Machine-learning estimates, not calculations

cubic NiSi$_2$(110) deposited on cubic YB$_{12}$(111) / ML-estimated r2SCAN+rVV10 / work of separation 3.04 J/m²
cubic LiBr(110) deposited on HfO$_2$(010) (Pbca) / ML-estimated r2SCAN+rVV10 / work of separation 1.32 J/m²